Estimated by a model fitted to DFT

Q: What does ML-HSE06 hybrid DFT give for Ge on C's site next to a vacancy of C in 3C-SiC (F-43m) (remark: shallow levels aren't counted)?
A: The charge-state transition level (0/2+) referenced to the VBM is 1.62 eV.

Q: What does ML-estimated r2SCAN meta-GGA give for migration of the Cr interstitial in orthorhombic disilicon dinitride oxide (Cmc21, No. 36) (neutral)?
A: The migration barrier is 0.46 eV.

Task: estimate the surrogate HSE06 hybrid DFT result for migration of the C(P)–V(P) pair in zinc-blende indium(III) phosphide (F-43m, No. 216) (neutral).
Answer: migration barrier 2.37 eV

Q: What does ML-HSE06 hybrid DFT give for Ge on Ga's site next to interstitial C in zinc-blende GaAs (F-43m)?
A: The E_b (Fermi energy at the valence band edge, positive if bound) is -0.07 eV.

Task: estimate the estimated HSE06 hybrid DFT result for the C–Cd complex (C(Si)–Cd(Si)) in alpha-quartz silicon dioxide.
Answer: E_b (C(Si)^0 + Cd(Si)^0 ⇌ (C(Si)–Cd(Si))^0, positive if bound) 1.51 eV

Task: estimate the ML-HSE06 hybrid DFT result for the Fe–Ti complex (Fe(Mg)–Ti(Mg)) in periclase (magnesia).
Answer: E_b (Fermi energy at the conduction band edge, positive if bound) 0.28 eV

Q: What does estimated HSE06 hybrid DFT give for the K–Ti complex (K(Al)–Ti(Al)) in wurtzite aluminium nitride (P63mc, No. 186) (remark: shallow levels aren't counted)?
A: The charge-state transition level (+/2+) referenced to the VBM is 0.18 eV.

Q: What does ML-HSE06 hybrid DFT give for the Zn–O complex (Zn(Al)–O(i)) in α-aluminium oxide?
A: The E_b (Zn(Al)^0 + O(i)^+ ⇌ (Zn(Al)–O(i))^+, positive if bound) is 0.77 eV.

Q: What does ML-HSE06 hybrid DFT give for Fe on In's site next to interstitial Co in bixbyite In2O3 (Ia-3)?
A: The E_b (Fermi energy at mid-gap, positive if bound) is 0.49 eV.

Task: estimate the estimated HSE06 hybrid DFT result for the Si–Sr complex (Si(Ga)–Sr(Ga)) in monoclinic InGaZnO4 (indium gallium zinc oxide) (P2/m, No. 10) (ordered alloy) (remark: shallow levels aren't counted).
Answer: charge-state transition level (0/+) referenced to the VBM 0.52 eV

Q: What does estimated HSE06 hybrid DFT give for Ga on Zr's site next to a vacancy of Zr in monoclinic ZrO2 (P21/c)?
A: The E_b (Fermi level at the host's own trapped hole's level, positive if bound) is 1.14 eV.

Q: What does surrogate HSE06 hybrid DFT give for the Sn–Te complex (Sn(Ga)–Te(N)) in alpha-gallium(III) nitride (remark: shallow levels aren't counted)?
A: The charge-state transition level (+/2+) referenced to the VBM is 3.16 eV.

Q: What does estimated HSE06 hybrid DFT give for the Hf–Mg complex (Hf(Ti)–Mg(Ti)) in rutile (titania)?
A: The E_b (Hf(Ti)^0 + Mg(Ti)^2- ⇌ (Hf(Ti)–Mg(Ti))^2-, positive if bound) is -0.05 eV.

Q: What does estimated HSE06 hybrid DFT give for the Li–Na complex (Li(i)–Na(i)) in elemental silicon-I (remark: shallow levels aren't counted)?
A: The charge-state transition level (0/2+) referenced to the VBM is 0.98 eV.

Q: What does estimated HSE06 hybrid DFT give for Be on Hf's site next to N on O's site in HfO2 (Pca21)?
A: The E_b (neutral pair from neutral constituents, positive if bound) is 3.08 eV.

Task: estimate the surrogate HSE06 hybrid DFT result for the P–Te complex (P(Ge)–Te(Ge)) in diamond-cubic germanium (Fd-3m, No. 227) (remark: shallow levels aren't counted).
Answer: charge-state transition level (+/2+) under the CBM 0.6 eV

Q: What does ML-predicted HSE06 hybrid DFT give for the B–S complex (B(Ge)–S(Si)) in zinc-blende Si0.5Ge0.5 (ordered alloy)?
A: The E_b (B(Ge)^- + S(Si)^0 ⇌ (B(Ge)–S(Si))^-, positive if bound) is 0.19 eV.

Task: estimate the ML-predicted HSE06 hybrid DFT result for the As–Co complex (As(Ge)–Co(i)) in rutile germanium oxide.
Answer: E_b (neutral pair from neutral constituents, positive if bound) 1.43 eV

Q: What does ML-HSE06 hybrid DFT give for Sn on B's site next to interstitial Fe in h-BN (P63/mmc) (remark: shallow levels aren't counted)?
A: The charge-state transition level (+/2+) referenced to the VBM is 1.31 eV.

Task: estimate the surrogate HSE06 hybrid DFT result for the C–Zr complex (C(Si)–Zr(Si)) in β-trisilicon tetranitride (remark: shallow levels aren't counted).
Answer: charge-state transition level (3−/2−) referenced to the VBM 4.93 eV

Q: What does estimated HSE06 hybrid DFT give for the Al–Zn complex (Al(Hf)–Zn(Hf)) in monoclinic ordered Hf0.5Zr0.5O2 (Pc, No. 7) (ordered alloy)?
A: The E_b (Fermi energy at the conduction band edge, positive if bound) is 0 eV.

Q: What does ML-HSE06 hybrid DFT give for migration of the Mn interstitial in zinc-blende ZnSe (F-43m, No. 216) (+1 charge state)?
A: The migration barrier is 0.47 eV.

Q: What does ML-predicted HSE06 hybrid DFT give for the Ga–Li complex (Ga(Y)–Li(i)) in bixbyite yttrium(III) oxide?
A: The E_b (neutral pair from neutral constituents, positive if bound) is 1.06 eV.

Q: What does ML-predicted HSE06 hybrid DFT give for the Ge–Mn complex (Ge(B)–Mn(i)) in cubic boron monoarsenide (remark: shallow levels aren't counted)?
A: The charge-state transition level (0/+) referenced to the VBM is 1.68 eV.